Estimates, from a fitted model

ML-estimated band gap [eV]:
SbTeBr (P3m1) 1.04
YP0.25As0.75O4 6.07
FeAgCsSiSe4 1.54
Ag2Cd2S3 1.62
NaLiS 4.03
Ba2PrVO6 3.02
NaLaGeSe4 2.38
MgTmCsTe3 2.12
YbCu0.04Ag0.96S2 2.06
AlGdBa2Te5 1.52
TaYCa2O6 4.67
Mn2NbS5 (Pbam, orthorhombic) 1.20
Cu1.92O0.9N0.171P0.009 2.35
CdBiSe2F (Pnma) 1.06
Sc0.9Y0.1N 1.28
P0.16Ge0.84 0.64